Machine-learning estimates, not calculations

{"formula": "P4/nmm InBi(001) grown on Fm-3m Fe₃Si(111)", "xc": "ML-predicted r2SCAN+rVV10", "separation work [J m⁻²]": 1.84}
{"formula": "P4/mmm FePt(101) grown on Pmmn CrSBr(001)", "xc": "ML-predicted r2SCAN+rVV10", "remark": "this method failed a lab check: work of separation", "separation work [J m⁻²]": 0.32}